Surrogate-model predictions

Calculations on HfTe3(001) deposited on CoF2(100) with surrogate r2SCAN+rVV10 (remark: this method failed a lab check: work of separation) yield a work of separation of 0.28 J/m².
With surrogate r2SCAN+rVV10, we obtain for Fd-3m LuIr2(100) on Fm-3m CoSi2(110) a work of separation of 3.91 J/m².
Calculations on Pm-3m HfIr3(111) on Pm-3m ScRh3(111) with surrogate r2SCAN+rVV10 yield a work of separation of 5.39 J/m².
With surrogate r2SCAN+rVV10, we obtain for Cu3TaS4(100) deposited on ZnO(11-20) a work of separation of 1.11 J/m².
Calculations on Nb(110) deposited on KHoS2(10-14) with surrogate r2SCAN+rVV10 (remark: this method failed a lab check: work of separation) yield a work of separation of 1.59 J/m².
Calculations on SrHg(111) deposited on VN(100) with surrogate r2SCAN+rVV10 yield a work of separation of 1.08 J/m².
With surrogate r2SCAN+rVV10, we obtain for NbB2(0001) deposited on PtCoO2(0001) a work of separation of 7.03 J/m².
Calculations on Ti2InN(0001) deposited on Sr2TiO4(001) with surrogate r2SCAN+rVV10 (remark: this method failed a lab check: work of separation) yield a work of separation of 1.21 J/m².
Calculations on FePt(101) deposited on ZrTe3(001) with surrogate r2SCAN+rVV10 yield a work of separation of 1.19 J/m².
Calculations on AlNbO4(20-1) deposited on ZnAs(001) with surrogate r2SCAN+rVV10 yield a work of separation of 0.35 J/m².
With surrogate r2SCAN+rVV10, we obtain for P6/mmm AlB2(0001) on I4/m Ti4O5(100) a work of separation of 3.34 J/m².
Calculations on YB4(001) deposited on Cr3Si(100) with surrogate r2SCAN+rVV10 yield a work of separation of 3.98 J/m².